Estimated by a model fitted to DFT

* Si, cobalt–phosphorus complex (Co(i)–P(Si)): ML-predicted HSE complex binding energy (energy released on pairing) for P(Si)⁺¹ + Co(i)⁰ + e⁻ ⇌ (P(Si)–Co(i))⁰ 0.24 eV
* c-BN, hafnium–carbon complex (Hf(B)–C(B)): ML-HSE complex binding energy (energy released on pairing) for C(B)⁻¹ + Hf(B)⁻¹ ⇌ (C(B)–Hf(B))⁻² 2.05 eV
* ferroelectric orthorhombic HfO2, magnesium–potassium complex (Mg(Hf)–K(Hf)): ML-HSE complex binding energy (energy released on pairing) for neutral pair from neutral constituents 1.86 eV
* β-Ga2O3, manganese–lithium complex (Mn(i)–Li(Ga)): ML-predicted HSE complex binding energy (energy released on pairing) for Li(Ga)⁰ + Mn(i)⁺² ⇌ (Li(Ga)–Mn(i))⁺² 2.95 eV
* 3C-SiC, potassium–bismuth complex (K(i)–Bi(C)): ML-predicted HSE complex binding energy (energy released on pairing) for neutral pair from neutral constituents 0.3 eV
* monoclinic ZrO2 [P21/c], Mg on Zr's site next to Mn on Zr's site: estimated HSE complex binding energy (energy released on pairing) for neutral pair from neutral constituents 0.61 eV
* ZnO, zinc–chlorine complex (Zn(i)–Cl(O)): surrogate HSE complex binding energy (energy released on pairing) for EF = Ev + Eg/2 -1.07 eV
* GaN, silicon–niobium complex (Si(Ga)–Nb(Ga)): estimated HSE complex binding energy (energy released on pairing) for neutral pair from neutral constituents 0.13 eV
* wurtzite AlN [P63mc], Zr on Al's site next to interstitial Be: ML-estimated HSE complex binding energy (energy released on pairing) for n-type limit, EF = Ec 1.16 eV
* low quartz (SiO2), vacancy–tin complex (Va(O)–Sn(Si)): ML-estimated HSE complex binding energy (energy released on pairing) for Sn(Si)⁻¹ + Va(O)⁻¹ ⇌ (Sn(Si)–Va(O))⁻² 2.14 eV
* α-Al2O3, nickel–gallium complex (Ni(i)–Ga(Al)): ML-HSE complex binding energy (energy released on pairing) for Ga(Al)⁰ + Ni(i)⁺² ⇌ (Ga(Al)–Ni(i))⁺² 0.12 eV